A fitted model's guesses for known or invented materials (not simulated directly).

When the In0.6875Al0.1875Ga0.125As–In0.25Ga0.75As0.6875Sb0.3125 heterointerface, pseudomorphic on GaSb(110) is calculated with ML-HSE06+SOC, the predicted bandgap of the second layer is 0.21 eV.
When Si0.125Ge0.875/Hg0.5Zn0.25Mg0.25Se on InP(001) is calculated with ML-HSE06+SOC, the predicted bandgap of the second layer is 1.1 eV.
When In0.125Ga0.875As/Al0.75Ga0.25As0.5P0.5 on Si0.25Ge0.75(001) is calculated with ML-HSE06+SOC, the predicted bandgap of the second layer is 1.8 eV.
We ran ML-HSE06+SOC on Al0.1875Ga0.8125As0.75P0.25/In0.1875Al0.8125As0.75Sb0.25 on InP(001) and found that its predicted bandgap of the second layer is 1.7 eV.
When the In0.75Al0.25P–In0.9375Ga0.0625As heterointerface, pseudomorphic on Al0.3125Ga0.6875Sb(001) is calculated with ML-HSE06+SOC, the predicted bandgap of the second layer is 0.23 eV.
When the In0.75Ga0.25As–In0.1875Al0.8125As0.8125Sb0.1875 heterointerface, pseudomorphic on InP(001) is calculated with ML-HSE06+SOC, the predicted bandgap of the second layer is 1.7 eV.
When the In0.5625Ga0.4375As0.25P0.75–In0.6875Ga0.3125P heterointerface, pseudomorphic on InP(001) is calculated with ML-HSE06+SOC, the predicted bandgap of the second layer is 1.3 eV.
When the GaAs0.5Sb0.5–Ge heterointerface, pseudomorphic on GaAs(001) is calculated with ML-HSE06+SOC, the predicted bandgap of the second layer is 0.7 eV.
We ran ML-HSE06+SOC on Hg0.25Zn0.75Se0.625Te0.375/GaAs0.0625Sb0.9375 on AlAs0.6875P0.3125(001) and found that its predicted bandgap of the second layer is 0.51 eV.
We ran ML-HSE06+SOC on MgS0.9375Se0.0625/Al0.375Ga0.625Sb on CdS0.4375Se0.5625(110) and found that its predicted bandgap of the second layer is 1.0 eV.
We ran ML-HSE06+SOC on the In0.5Ga0.5P–In0.375Ga0.625As0.875P0.125 heterointerface, pseudomorphic on AlP0.9375Sb0.0625(001) and found that its predicted bandgap of the second layer is 1.0 eV.
We ran ML-HSE06+SOC on the In0.875Ga0.125As–AlAs0.0625Sb0.9375 heterointerface, pseudomorphic on InP(110) and found that its predicted bandgap of the second layer is 1.0 eV.
We ran ML-HSE06+SOC on the Si0.21875Ge0.78125–Si0.28125Ge0.71875 heterointerface, pseudomorphic on Si0.0625Ge0.9375(001) and found that its predicted bandgap of the second layer is 0.8 eV.
We ran ML-HSE06+SOC on the In0.6875Ga0.3125As–AlAs heterointerface, pseudomorphic on InP(001) and found that its predicted bandgap of the second layer is 1.7 eV.
When the In0.1875Al0.0625Ga0.75As–Al0.6875Ga0.3125As0.5625P0.4375 heterointerface, pseudomorphic on In0.0625Al0.9375As(001) is calculated with ML-HSE06+SOC, the predicted bandgap of the second layer is 1.8 eV.
When the In0.125Al0.3125Ga0.5625As–Ge heterointerface, pseudomorphic on In0.41Al0.59As(001) is calculated with ML-HSE06+SOC, the predicted bandgap of the second layer is 0.36 eV.
We ran ML-HSE06+SOC on Si0.09375Ge0.90625/Si0.46875Ge0.53125 on GaAs0.125P0.875(110) and found that its predicted bandgap of the second layer is 0.8 eV.
We ran ML-HSE06+SOC on the In0.1875Ga0.8125As–GaAs heterointerface, pseudomorphic on GaP(001) and found that its predicted bandgap of the second layer is 1.4 eV.
When the Al0.125Ga0.875As–Zn0.875Cd0.125Se0.9375Te0.0625 heterointerface, pseudomorphic on Si0.78125Ge0.21875(001) is calculated with ML-HSE06+SOC, the predicted bandgap of the second layer is 1.8 eV.
We ran ML-HSE06+SOC on InAs/In0.625Al0.375As on In0.4375Ga0.5625As(001) and found that its predicted bandgap of the second layer is 1.2 eV.
When the In0.8125Ga0.1875As–In0.125Al0.375Ga0.5Sb heterointerface, pseudomorphic on InP(001) is calculated with ML-HSE06+SOC, the predicted bandgap of the second layer is 0.8 eV.
When the Hg0.6875Mg0.3125Se0.625Te0.375–GaAs0.125Sb0.875 heterointerface, pseudomorphic on InP(110) is calculated with ML-HSE06+SOC, the predicted bandgap of the second layer is 0.60 eV.
When In0.75Ga0.25As0.6875P0.3125/In0.5Al0.5As0.75P0.25 on InAs(001) is calculated with ML-HSE06+SOC, the predicted bandgap of the second layer is 1.1 eV.
When the In0.3125Al0.5Ga0.1875As–In0.5Al0.3125Ga0.1875P heterointerface, pseudomorphic on GaP(001) is calculated with ML-HSE06+SOC, the predicted bandgap of the second layer is 1.8 eV.